Properties predicted by machine learning (not first-principles results)

[ML-r2SCAN+rVV10 with HSE06 band edges] fcc Au(111) contact on cubic LaP(100) (remark: this method failed a lab check): n-type Schottky barrier = -0.4 eV
[ML-r2SCAN+rVV10 with HSE06 band edges] orthorhombic LaRh(010) contact on cubic CaS(100) (remark: this method failed a lab check): n-type Schottky barrier = 0.5 eV
[ML-r2SCAN+rVV10 with HSE06 band edges] hexagonal WC(10-10) contact on rock-salt NiO(100) (remark: this method failed a lab check): n-type Schottky barrier = 2.9 eV
[ML-r2SCAN+rVV10 with HSE06 band edges] cubic CoSi₂(111) contact on cubic MgTe₂(100) (remark: this method failed a lab check): n-type Schottky barrier = 1.2 eV
[ML-r2SCAN+rVV10 with HSE06 band edges] cubic Laves phase PrPt₂(100) contact on stannite Cu₂CdGeTe₄(001) (remark: this method failed a lab check; 4f levels left out): n-type Schottky barrier = 0.3 eV
[ML-r2SCAN+rVV10 with HSE06 band edges] hexagonal Be(10-10) contact on cubic GaAs(111)A, coincidence cell 3 (remark: this method failed a lab check): n-type Schottky barrier = 0.8 eV
[ML-r2SCAN+rVV10 with HSE06 band edges] β-Ta₂N(10-10) contact on rhombohedral LaAlO₃(0001) (remark: this method failed a lab check): n-type Schottky barrier = 0.8 eV
[ML-r2SCAN+rVV10 with HSE06 band edges] cubic NiMnSb(110) contact on orthorhombic BaPdS₂(110) (remark: this method failed a lab check): n-type Schottky barrier = 0.1 eV